Estimates, from a fitted model

Columns: ML-estimated band gap energy [electron volts]; ML-estimated Debye temperature θ_D [K]; ML-estimated static dielectric constant ε(0); ML-estimated highest phonon frequency [cm⁻¹]; ML-estimated atomic volume Ω [Å³]
Ag<sub>2</sub>ZrF<sub>1.9</sub>Br<sub>0.1</sub>Se<sub>2</sub>O<sub>6</sub> is 3.1 252 15 835 14.29
Sr<sub>2</sub>MgC<sub>2</sub>S<sub>6</sub>O is 3.8 272 8 1403 22.0
CuAl<sub>0.5</sub>Bi<sub>0.5</sub>SnS<sub>4</sub> is 1.1 273 19 424 21.2
SeSb<sub>0.99</sub>As<sub>0.01</sub>P is 1.2 211 31 382 25.4
Ba<sub>3</sub>Sn<sub>0.9</sub>Bi<sub>2.1</sub>Se<sub>8</sub> is 0.8 186 44 216 30.6
Sr<sub>4</sub>MgZnCoN<sub>5</sub> is 1.1 344 14 782 17.43
Li<sub>4</sub>InH<sub>9</sub>Br<sub>4</sub>O<sub>18</sub> is 4.9 308 6.4 2074 11.47
Y7Zn3P3W2O15 is 1.7 397 17 785 13.54
ScAg(AsSe<sub>3</sub>)<sub>2</sub> is 1.1 189 20 303 24.2
CdSi<sub>0.5</sub>Sn<sub>0.5</sub>P<sub>2</sub> is 1.9 323 13 465 23.0
Eu<sub>2</sub>P<sub>2</sub>O<sub>5</sub> (P2<sub>1</sub>) is 2.5 338 9 927 15.11
Ge0.5Mn0.5O is 2.6 381 14 640 13.93
Cs2Al6Si4Sn3S21 is 3.1 246 11 636 25.0
NdBa<sub>2</sub>TaO<sub>6</sub> is 4.4 355 39 797 15.78
RbKMoP2O9 is 2.8 328 8 1239 15.45
AgSrI3 is 3.5 123 9 141 36.7
RbHo(MoO<sub>4</sub>)<sub>2</sub> is 3.7 273 9 950 16.16
Cs<sub>2</sub>Se<sub>9</sub>As<sub>2</sub>Sn<sub>4</sub> is 1.6 155 21 257 31.6
C0.98Si0.02 (Imma) is 4.3 1736 6.0 1467 6.62
CdGa<sub>2</sub>S<sub>3.68</sub>Te<sub>0.32</sub> is 3.1 267 9 363 23.3
Ag<sub>2</sub>Si<sub>0.95</sub>Ge<sub>0.05</sub>P<sub>2</sub> is 1.2 261 16 495 18.34
Li<sub>0.2</sub>Ag<sub>1.8</sub>O is 1.6 171 11 585 15.53
CaZn2C9N14 is 5.1 313 4.6 2374 15.24
magnesium metaphosphate is 8.5 616 5.6 1255 11.58
Na<sub>0.82</sub>Ag<sub>0.18</sub>In<sub>5</sub>O<sub>8</sub> is 3.5 392 13 673 13.08
La4InSbSe9 is 1.5 218 23 233 27.1
LiIn(ClO<sub>3</sub>)<sub>4</sub> (P-1) is 6.2 247 6.6 1132 14.58
Ga<sub>7</sub>Al<sub>0.97</sub>In<sub>0.03</sub>As<sub>8</sub> is 1.5 340 13 357 22.7
Al2CuS4 is 1.5 375 10 450 17.81
Cs3TiFe3Se13 is 0.9 161 11 342 29.3
BiH0.06F2.94 is 4.5 246 44 668 13.37
Na<sub>3</sub>Cu<sub>0.06</sub>Ag<sub>0.94</sub>S<sub>2</sub> is 2.7 258 8 300 23.3